crystal & symmetry & case & method & remark & result \\
\hline
CaLiGeSi2N5 & P212121 & - & ML-r2SCAN & without LO-TO splitting & maximum zone-center phonon frequency (no LO-TO splitting) 1032 cm^-1 \\
melt-quenched amorphous silicon lutetium phosphorus oxide (Lu/(Si+Lu+P) = 0.24, P/(Si+Lu+P) = 0.06) & - & - & ML-r2SCAN+rVV10 & a learned potential made the glass & E 70 GPa \\
BeTaAsAt2O10 & Cmm2 & - & ML-r2SCAN+D3 & - & formation energy -1.6 eV/atom \\
Sr4GaCoN5 & P21/c & - & ML-r2SCAN & - & hole effective mass mh* 6 m0 \\
melt-quenched amorphous titanium lanthanum silicon niobium oxide (La/(Ti+La+Si+Nb) = 0.34, Si/(Ti+La+Si+Nb) = 0.22, Nb/(Ti+La+Si+Nb) = 0.07) & - & - & ML-r2SCAN+rVV10 & a learned potential made the glass & material density 4.6 g cm⁻³ \\
melt-quenched amorphous AlBON (24.3 at.% Al, 18.3 at.% B, 44.2 at.% O and 13.2 at.% N) & - & - & ML-r2SCAN & a learned potential made the glass & static dielectric constant 7.1 \\
CdTbKTe3 & Cmcm & (110) surface plane & ML-r2SCAN+rVV10 & - & surface energy γ 0.4 J/m^2 \\
NaGaS2 & R-3m & (10-14) surface & ML-r2SCAN & - & surface energy γ 0.2 J/m^2 \\
Ti3Pt25 & P2/m & - & ML-r2SCAN & - & formation energy -0.4 eV/atom \\
Co2VTi3 & P4/mmm & (110) surface plane & ML-r2SCAN & - & WF 4.2 eV \\
Ru (10-10)/1L InSe & - & - & ML-r2SCAN+rVV10 with HSE06 band edges & this method failed a lab check & Ec − EF at the interface 1.0 eV \\
Rh3La2C2 & P63/mmc & (0001) surface plane & ML-RPBE & - & E_ads(N) from RPBE -0.5 eV \\
CaRb4Cl6 & R-3c & - & ML-r2SCAN+rVV10 & - & formation energy -2.4 eV/atom \\
Cu3Au(111) on C(111) (diamond structure) & - & - & ML-r2SCAN+rVV10 with HSE06 band edges & - & Ec − EF at the interface 3.8 eV \\
ZnZrB & C2/m & (100) surface plane & ML-r2SCAN & - & WF 4.4 eV \\
amorphous Sb41Ge12Te47 & - & - & ML-r2SCAN+rVV10 & a learned potential made the glass & material density 5.8 g cm⁻³ \\